Source of all values: a machine-learned model estimating the named method's output, not calculations or measurements. Some random noise has been added.

Using ML-predicted DFT-r2SCAN, we find that the interfacial segregation energy (energy at the preferred interface site, taking the semiconductor interior as zero) for the Ag interstitial at the plane of contact between Nb2Se and Si(100) (remark: an idealized interface) is -2.06 eV.
In the ML-predicted DFT-r2SCAN description of an interface holding 2.8e14 atoms/cm² of F between Al3Sc(111) and Al-terminated Ta2AlC(0001) (remark: not checked against measurements), the separation energy per unit area (after relaxation, impurity kept on the side that minimizes the energy) is about 1.37 J/m².
If you need the segregation energy for an interface between Gd and Si(100) containing an extra Ni atom between lattice sites (remark: an idealized interface), ML-predicted DFT-r2SCAN gives -1.94 eV.
Property: relaxed work of separation; system: Cd(0001) in contact with MoSi2(110) across an interface containing N at a coverage of 0.57 ML (remark: not checked against measurements); ML-predicted DFT-r2SCAN value: 0.8 J/m².
